Learned estimates of DFT results for real and hypothetical materials (not first-principles results).

Compound; Space group; Method; Energy by which FM order is favored over the best competing order [meV per magnetic atom]
orthorhombic BaSrMn2O5; No. 55; ML-r2SCAN+U; -59